Machine-learning estimates, not calculations

surrogate HSE gives Fe on Ti's site next to S on O's site in tetragonal SrTiO3 [I4/mcm] (remark: shallow levels aren't counted) a transition level above valence band (+5/+3) of 1.1 eV.

ML-estimated HSE gives a pair made of a Sb-for-Al substitution and a Ca-for-Al substitution in wurtzite aluminium nitride (remark: shallow levels aren't counted) a transition level above valence band (+1/-1) of 4.06 eV.

estimated HSE gives interstitial Fe next to interstitial H in β-Ga2O3 [C2/m] (remark: shallow levels aren't counted) a transition level above valence band (+2/+1) of 3.16 eV.

estimated HSE predicts that Va_N-mediated S_N diffusion in β-trisilicon tetranitride [P6₃/m, No. 176] (neutral charge state) has a migration barrier of 5.41 eV.

estimated HSE predicts that a pair made of Fe in an interstitial position and a Sb-for-B substitution in hexagonal boron nitride (remark: shallow levels aren't counted) has a transition level below conduction band (-1/-2) of 0.15 eV.

surrogate HSE predicts that a pair made of Co in an interstitial position and a Ta-for-Hf substitution in polar orthorhombic hafnium dioxide [Pca2₁, No. 29] has a binding energy (positive if they attract) (Ta_Hf(-3) + Co_i(-1) → Ta_Hf–Co_i(-4)) of 0.89 eV.

ML-HSE gives a pair made of Cl in an interstitial position and a P antisite on the In site in zinc-blende indium(III) phosphide [F4̄3m, No. 216] a binding energy (positive if they attract) (between neutral defects) of 1.53 eV.

ML-estimated HSE predicts that Va_Zn-mediated In_Zn diffusion in wurtzite zinc(II) oxide [P6₃mc, No. 186] (1- charge state) has a migration barrier of 1.27 eV.

estimated r²SCAN gives Caᵢ migration in cuprite dicopper oxide [Pn3̄m, No. 224] (2+ charge state) a migration barrier of 0.55 eV.

estimated HSE gives a pair made of a Ga-for-Zr substitution and a Ga-for-O substitution in baddeleyite (zirconium oxide) a binding energy (positive if they attract) (Fermi level at mid-gap) of 2.47 eV.

surrogate HSE gives a pair made of O in an interstitial position and a N-for-Si substitution in 4H-carborundum [P6₃mc, No. 186] (remark: shallow levels aren't counted) a transition level above valence band (+1/-1) of 1.74 eV.

ML-estimated HSE predicts that Re on Ca's site next to Sc on Ca's site in CaF2 [Fm-3m] (remark: shallow levels aren't counted) has a transition level above valence band (-1/-2) of 8.93 eV.

ML-predicted HSE predicts that Ge on Si's site next to Pt on Si's site in diamond cubic Si [Fd-3m] has a binding energy (positive if they attract) (between neutral defects) of 0.1 eV.

ML-estimated HSE gives a pair made of a vacant O site and a Hf antisite on the O site in ordered Hf₀.₅Zr₀.₅O₂ [Pc, No. 7] (ordered alloy) a binding energy (positive if they attract) (Hf_O(+2) + v_O(+2) → Hf_O–v_O(+4)) of 0.82 eV.

ML-predicted HSE predicts that a pair made of vanadium at a substitutional site and Te at a substitutional site in diamond (carbon) (remark: shallow levels aren't counted) has a transition level above valence band (0/-1) of 4.46 eV.

ML-predicted HSE gives a pair made of a Si-for-Mo substitution and a Se-for-S substitution in 2H-molybdenum(IV) sulfide [P6₃/mmc, No. 194] a binding energy (positive if they attract) (Se_S(0) + Si_Mo(-1) → Se_S–Si_Mo(-1)) of 0 eV.

ML-estimated HSE predicts that a pair made of a Si-for-As substitution and a Sc-for-Ga substitution in zinc-blende gallium(III) arsenide [F4̄3m, No. 216] (remark: shallow levels aren't counted) has a transition level above valence band (0/-1) of 0.15 eV.

ML-estimated r²SCAN gives Teᵢ migration in orthorhombic disilicon dinitride oxide [Cmc2₁, No. 36] (2+ charge state) a migration barrier of 0.99 eV.

ML-estimated HSE predicts that a pair made of a C-for-O substitution and an Al-for-Ge substitution in hexagonal germanium oxide (remark: shallow levels aren't counted) has a transition level above valence band (-2/-3) of 5.31 eV.

surrogate HSE predicts that Ca on Si's site next to interstitial Li in alpha-quartz SiO2 [P3221] has a binding energy (positive if they attract) (Ca_Si(-2) + Li_i(+1) → Ca_Si–Li_i(-1)) of 2.81 eV.

estimated HSE predicts that a pair made of a P-for-Si substitution and a B-for-Si substitution in zinc-blende Si₀.₅Ge₀.₅ (ordered alloy) has a binding energy (positive if they attract) (B_Si(-1) + P_Si(+1) → B_Si–P_Si(0)) of 0.28 eV.

surrogate HSE gives a pair made of vanadium in an interstitial position and an O antisite on the Be site in wurtzite beryllia a binding energy (positive if they attract) (O_Be(+1) + vanadium_i(+2) → O_Be–vanadium_i(+3)) of 1.22 eV.

ML-HSE predicts that a pair made of a W-for-Cd substitution and an As-for-Te substitution in sphalerite-type cadmium(II) telluride has a binding energy (positive if they attract) (As_Te(-1) + W_Cd(0) → As_Te–W_Cd(-1)) of 0.25 eV.

ML-estimated HSE predicts that a pair made of Be in an interstitial position and an Y-for-Al substitution in α-aluminium oxide [R3̄c, No. 167] (remark: shallow levels aren't counted) has a transition level above valence band (0/-1) of 8.03 eV.